Output of a DFT surrogate for real and hypothetical materials (not calculations)

crystal & space group & case & method & remark & result \\
\hline
Sc4NAs3 & Cmmm & - & ML-DFT-r2SCAN & - & modulus of rigidity (G) 66 GPa \\
SrPd2 (110) contact to Ba3SiO5 (110) & - & - & ML-r2SCAN+rVV10 with HSE06 band edges & this method failed a lab check & Schottky barrier to the conduction band 1.85 eV \\
SrBi2Ta2O9 (110) on a cubic CuI (110) substrate & - & - & ML-r2SCAN+rVV10 with HSE06 band edges & - & hole barrier from SrBi2Ta2O9 into CuI -2.69 eV \\
Co3RhPt12 & P4/mmm & (312) face & ML-RPBE & - & O adsorption energy (RPBE) 0.86 eV \\
ZnNiPtO(PO4)2 & Pnma & - & ML-r2SCAN+U & - & effective hole mass 3.6 m_0 \\
HfZr3N4 & P-3m1 & - & ML-r2SCAN, quasi-harmonic to first order & - & mean linear thermal expansion coefficient at 300 K from r2SCAN 6.4 ppm/K \\
KNaCs2TiVO8 & P4mm & (110) surface & ML-DFT-r2SCAN & - & E_surf 0.39 J m⁻² \\
Pd2RhSb & P4/mmm & - & ML-DFT-r2SCAN & - & B_0 185 GPa \\
AgSmSe2 & P-3m1 & (10-10) surface & ML-r2SCAN+rVV10 & - & E_surf 0.69 J m⁻² \\
interface of β-Ga2O3 with β-(In0.375Ga0.625)2O3, pseudomorphic on β-Al1.25Ga0.75O3(010) & - & - & an ML model of a dielectric-dependent hybrid with spin–orbit coupling & this method failed a lab check & hole barrier from β-Ga2O3 into β-In0.75Ga1.25O3 -0.25 eV \\
K3B5O8(OH)2 & Fdd2 & - & ML-r2SCANh & - & static dielectric constant 5.51 \\
Cs5Ag5ZnAs4 & P2/m & As vacancy, in the growth that favours it most & ML-r2SCAN with HSE06 band edges & further charges may be stable & defect formation enthalpy with the Fermi energy at midgap 1.32 eV \\
MgAu6Ge2 & C2/m & - & ML-DFT-r2SCAN & - & B_0 102 GPa \\
La2O2(O2) & P21/c & - & ML-G0W0 with spin-orbit coupling & - & estimated band gap 5.64 eV \\
monolayer WSi2N4 on Pt(100) & - & - & ML-r2SCAN+rVV10 with HSE06 band edges & this method failed a lab check & Schottky barrier to the conduction band 1.91 eV \\
ZrTl3 & I4/mmm & - & ML-DFT-r2SCAN & - & modulus of rigidity (G) 25.4 GPa \\